Machine-learning estimates, not calculations

{"compound": "c-In2O3", "system": "Be on In's site next to Mg on In's site", "method": "estimated HSE06", "binding energy for all-neutral constituents [eV]": 0.93}
{"compound": "diamond", "system": "Ni interstitial beside a Ge atom occupying a C site", "method": "ML-HSE06", "binding energy evaluated at the valence band's top [eV]": 0.11}
{"compound": "germanium", "system": "Te replacing a Ge atom next to a Fe interstitial", "method": "ML-estimated HSE06", "remark": "shallow levels aren't counted", "(+2/+1) level measured from the valence band maximum [eV]": 0.64}
{"compound": "wurtzite AlN", "space_group": "P63mc", "system": "N on Al's site next to interstitial N", "method": "ML-predicted HSE06", "remark": "shallow levels aren't counted", "E(+2/+1) − E_VBM [eV]": 0.88}
{"compound": "monoclinic HfO2", "space_group": "P21/c", "system": "complex of Fe substituting for Hf and Y substituting for Hf", "method": "surrogate HSE06", "pair binding energy (Fe_Hf(-1) + Y_Hf(-1) → Fe_Hf–Y_Hf(-2)) [eV]": -0.1}
{"compound": "GaP", "space_group": "F-43m", "system": "Ta_int with charge +2, zinc-blende", "method": "surrogate r2SCAN", "long-range migration barrier [eV]": 1.69}
{"compound": "diamond cubic Si", "space_group": "Fd-3m", "system": "Fe interstitial beside an Ag atom occupying a Si site", "method": "ML-predicted HSE06", "remark": "shallow levels aren't counted", "transition level for 0/-1 relative to the VBM [eV]": 0.71}
{"compound": "hexagonal GaN", "system": "complex of potassium in place of one gallium atom and a vacant nitrogen site", "method": "ML-estimated HSE06", "binding energy associated with K_Ga(0) + v_N(+3) → K_Ga–v_N(+3) [eV]": 2.72}
{"compound": "crystalline InGaZnO4, with Ga and Zn ordered in rows", "system": "yttrium replacing a gallium atom paired with zinc replacing a gallium atom", "method": "estimated HSE06", "energy released by the reaction Y_Ga(0) + Zn_Ga(-1) → Y_Ga–Zn_Ga(-1) [eV]": 0.06}
{"compound": "rutile TiO2", "space_group": "P42/mnm", "system": "Mg_Ti substitution next to sodium substituting for titanium", "method": "surrogate HSE06", "pair binding energy at total charge -1 [eV]": 0.61}
{"compound": "SiGe, ordered as zinc blende (the real alloy is random)", "system": "single Si vacancy and a single Al atom replacing Ge on neighbouring sites", "method": "estimated HSE06", "remark": "shallow levels aren't counted", "E(0/-1) − E_VBM [eV]": 0.4}
{"compound": "α-Al2O3", "system": "first-neighbour pair formed by substitutional Sn on the Al site and one C atom in place of a host Al atom", "method": "surrogate HSE06", "remark": "shallow levels aren't counted", "ε(0/-2) measured down from the conduction band edge [eV]": 2.79}
{"compound": "4H-SiC", "system": "F_C substitution paired with antimony substituting for silicon", "method": "ML-predicted HSE06", "remark": "shallow levels aren't counted", "E(+2/+1) − E_VBM [eV]": 2.04}
{"compound": "monoclinic ZrO2", "space_group": "P21/c", "system": "W_Zr substitution paired with a Cl interstitial", "method": "ML-predicted HSE06", "energy gain upon W_Zr(-1) + Cl_i(-1) + e⁻ → W_Zr–Cl_i(-3) [eV]": 0.41}
{"compound": "ZnO", "space_group": "P63mc", "system": "Cu_Zn-V_Zn pair [-3], wurtzite", "method": "surrogate HSE06", "diffusion barrier [eV]": 1.42}
{"compound": "α-quartz SiO2", "space_group": "P3221", "system": "nearest-neighbor pair of a N interstitial and the O vacancy", "method": "estimated HSE06", "pair binding energy (v_O(0) + N_i(-1) → v_O–N_i(-1)) [eV]": 0.76}